Rough figures, taken from calculations and perturbed at random

approximate HSE06 hybrid DFT gives the complex formed by the O vacancy and Ga at the Al position (V_O–Ga_Al) in theta-aluminum oxide a binding energy E_b (E_F = E_v + E_g/2, positive means attraction) of 1.61 eV.

approximate HSE06 hybrid DFT gives Au diffusing interstitially in ordered ferroelectric HZO (charge state -1) (remark: In r2SCAN a form with the displaced host atom further from the guest, or the host further rearranged, lies up to 0.1 eV below the lowest compact form) an E_m along [1 0 0] of 0.65 eV.

approximate HSE06 hybrid DFT gives the complex formed by Zn at the Ga position and Sn at the Ga position (Zn_Ga–Sn_Ga) in monoclinic gallium(III) oxide an E(+1/0) - E_VBM of 0.65 eV.

approximate HSE06 hybrid DFT gives the complex formed by H at an interstitial site and La at the Ca position (H_i–La_Ca) in cubic calcium fluoride (remark: the host may rearrange around La_Ca–H_i(-1)) a binding energy E_b ((La_Ca–H_i)^{-1} formed from La_Ca^{0} + H_i^{-1}, positive means attraction) of 0.69 eV.

approximate HSE06 hybrid DFT gives Ta diffusing interstitially in zircon-type ZrSiO4 (charge state +2, unpaired electrons: 1) an E_m along [0 0 1] of 0.58 eV.

approximate HSE06 hybrid DFT gives Sb diffusing interstitially in zinc-blende ZnS (charge state +1) a migration barrier in all three dimensions of 0.81 eV.

approximate r2SCAN meta-GGA gives diffusion of the Cu_Ni-V_Ni complex in nickel (Ni) a migration barrier in all three dimensions of 1.15 eV.

approximate HSE06 hybrid DFT gives the complex formed by substitutional C and substitutional Al (C_Si–Al_Si) in silicon (Si) a binding energy E_b ((Al_Si–C_Si)^{-1} formed from Al_Si^{-1} + C_Si^{0}, positive means attraction) of 0.43 eV.